Values estimated by a neural network (not simulated directly)

1. V2Tc in I4/mmm, (213) surface: ML-r²SCAN work function 3.97 eV
2. Ta2Zn3La in P6/mmm, (11-21) slab: ML-r²SCAN work function 3.63 eV